Se-Sb-In glass (24 at.% Sb and 7 at.% In, balance Se) by ML-r2SCAN+rVV10 (remark: a learned potential made the glass) => mean coordination 2.7
ZnCo$_{2}$B (space group Cmcm) by ML-r²SCAN => modulus of elasticity 247 GPa
La$_{2}$GeO$_{4}$(CN$_{2}$) (space group P2$_{1}$/c) by ML-r²SCAN => P-wave velocity V$_{P}$ 5.21 km s⁻¹
LaY$_{3}$Cl$_{4}$O$_{4}$ (space group C2/m), temperature: 300 K by ML-r²SCAN => κ$_{ph}$ ∥ c 1.67 W/mK
PrBe[GaO3(OH)](OH) (space group P21) by ML-r2SCAN+rVV10 => modulus of elasticity 163 GPa
Zr$_{2}$ZnIn (space group P4/mmm) by ML-r²SCAN => average volume per atom 20.2 Å3/atom
HfTiSiAs (space group P4/nmm) by ML-r²SCAN => VLT (10 nm film) 25.9 %
Na(110) on top of Cr$_{5}$B$_{3}$(001) by ML-r2SCAN+rVV10 => ΔΦ (Na relative to Cr$_{5}$B$_{3}$) -2.10 eV
Y$_{3}$GaO$_{6}$ (space group Pm) by ML-r2SCAN and HSE06 => highest e$_{31}$,f under substrate clamping 0.65 C/m2
ErRhGa4 (space group I4/mmm) by ML-r²SCAN => Debye characteristic temperature 296 K
AcSr$_{2}$Zn$_{4}$ (space group Immm) by ML-r²SCAN => P-wave velocity V$_{P}$ 3.04 km s⁻¹
Ge$_{12}$TeRu$_{3}$O$_{32}$ (space group P1) by ML-r2SCAN+U shifted to the HSE06 gap => direct absorption coefficient at 589 nm 0.3 per μm